Surrogate-model predictions

Calculations on Ta(B)-As(B) in zinc blende BAs with ML-estimated HSE06 (remark: shallow levels aren't counted) yield a (0/+) defect level above the top of the valence band of 1.26 eV.

Calculations on a vacancy of As next to interstitial Cl in zinc-blende GaAs in F-43m with surrogate HSE06 (remark: shallow levels aren't counted) yield a (−/0) defect level above the top of the valence band of 1.08 eV.

Calculations on Cl(O)-Ca(In) in bixbyite In2O3 with ML-predicted HSE06 (remark: shallow levels aren't counted) yield a (0/+) defect level above the top of the valence band of 0.33 eV.

Calculations on C(i)-Ba(Hf) in HfSiO4 in I41/amd with ML-predicted HSE06 (remark: shallow levels aren't counted) yield a (2−/−) defect level above the top of the valence band of 4.28 eV.

Calculations on O(i)-Cd(Ge) in rutile GeO2 in P42/mnm with ML-HSE06 (remark: shallow levels aren't counted) yield a (−/0) defect level above the top of the valence band of 1.16 eV.

With estimated HSE06, we obtain for v(S)-La(Zn) in zinc blende ZnS in F-43m (remark: shallow levels aren't counted) a (0/+) defect level above the top of the valence band of 2.45 eV.

With ML-predicted HSE06, we obtain for Y(B)-Sb(B) in hexagonal BN (remark: shallow levels aren't counted) a (2−/−) defect level above the top of the valence band of 5.08 eV.

With ML-predicted HSE06, we obtain for Te(O)-C(O) in ZnO (remark: shallow levels aren't counted) a (+/2+) defect level above the top of the valence band of 1 eV.